A fitted model's guesses for known or invented materials.

formula & method & remark & Schottky barrier Φn [eV] \\
\hline
Re3B on Ga2AsP(001) & ML-r2SCAN with HSE06 band edges & this method failed a lab check & 1.0 \\
ScIr on a ZnS (110) substrate & ML-r2SCAN with HSE06 band edges & this method failed a lab check & 1.1 \\
GdB6 on H-terminated diamond(111) & ML-r2SCAN with HSE06 band edges & this method failed a lab check; 4f levels left out & 4.1 \\
YB2 on a SiGe (001) substrate & ML-r2SCAN with HSE06 band edges & this method failed a lab check & 0.5 \\
Pd2B on a N-terminated diamond (111) substrate & ML-r2SCAN with HSE06 band edges & this method failed a lab check & 0.7 \\
V3Rh on a 6H-SiC (0001) substrate & ML-r2SCAN with HSE06 band edges & this method failed a lab check & 0.9 \\
MgB2 on GaN(000-1) & ML-r2SCAN with HSE06 band edges & this method failed a lab check & 0.1 \\
WB2 on c-BN(001) & ML-r2SCAN with HSE06 band edges & this method failed a lab check & 2.7 \\
Ag3Sb on a 6H-SiC (000-1) substrate & ML-r2SCAN with HSE06 band edges & this method failed a lab check & 2.4 \\
PdCu3 on a H-terminated diamond (001) substrate & ML-r2SCAN with HSE06 band edges & this method failed a lab check & 4.9 \\
NbRh on a SiGe (001) substrate & ML-r2SCAN with HSE06 band edges & this method failed a lab check & 0.7 \\
Hf3Rh5 on a Si (110) substrate & ML-r2SCAN with HSE06 band edges & this method failed a lab check & 0.6 \\
MgCu2 on a Ge (111) substrate & ML-r2SCAN with HSE06 band edges & this method failed a lab check & 0.5 \\
HfZn2 on an InGaAs2 (001) substrate & ML-r2SCAN with HSE06 band edges & this method failed a lab check & -0.2 \\
LaB6 on a CdSe (10-10) substrate & ML-r2SCAN with HSE06 band edges & this method failed a lab check & -0.2 \\
PdPb2 on a c-BN (001) substrate & ML-r2SCAN with HSE06 band edges & this method failed a lab check & 3.0 \\
RhTe on a Si (110) substrate, with segregated In & ML-r2SCAN with HSE06 band edges & this method failed a lab check & 0.6 \\
HfMo2 on a F-terminated diamond (111) substrate & ML-r2SCAN with HSE06 band edges & this method failed a lab check & 0.7 \\
PdSn3 on diamond(110) & ML-r2SCAN with HSE06 band edges & this method failed a lab check & 4.2 \\
Rh on a diamond (111) substrate & ML-r2SCAN with HSE06 band edges & this method failed a lab check & 4.3 \\
ZrRh3 on an InGaAs2 (001) substrate & ML-r2SCAN with HSE06 band edges & this method failed a lab check & 0.0 \\
Lu5Si3 on Si(110), with segregated Bi & ML-r2SCAN with HSE06 band edges & this method failed a lab check & 0.3 \\
Pt3Zn on an InGaP2 (110) substrate & ML-r2SCAN with HSE06 band edges & this method failed a lab check & 0.9 \\
Hf5Sn3 on an O-terminated diamond (001) substrate & ML-r2SCAN with HSE06 band edges & this method failed a lab check & 2.8 \\
LaTe on a ZnO (0001) substrate & ML-r2SCAN with HSE06 band edges & this method failed a lab check & -0.6 \\
Ti3SiC2 on an AlGaN2 (000-1) substrate & ML-r2SCAN with HSE06 band edges & this method failed a lab check & 1.3 \\
V3Sb on a GaP (001) substrate & ML-r2SCAN with HSE06 band edges & this method failed a lab check & 1.2 \\
ScIr on a Cd2SeTe (001) substrate & ML-r2SCAN with HSE06 band edges & this method failed a lab check & -0.1 \\
Pd5B2 on a GaN (000-1) substrate & ML-r2SCAN with HSE06 band edges & this method failed a lab check & 0.8 \\
V3Sn on an AlN (0001) substrate & ML-r2SCAN with HSE06 band edges & this method failed a lab check & 2.2 \\
ScGe on an AlN (0001) substrate & ML-r2SCAN with HSE06 band edges & this method failed a lab check & 2.3 \\
Zr3Ir on a SiGe (001) substrate & ML-r2SCAN with HSE06 band edges & this method failed a lab check & 0.4 \\